Surrogate-model predictions

Crystal & Theory & Remark & Ideal work of separation [J/m^2] \\
\hline
Ta$_{3}$Al$_{2}$C(100) covered by Ni$_{3}$Si(110) & estimated r²SCAN+rVV10 & - & 5.11 \\
HfSi$_{2}$(111)–Rh(111) interface & estimated r²SCAN+rVV10 & this method has passed no lab check, and failed one on pairs that react & 4.93 \\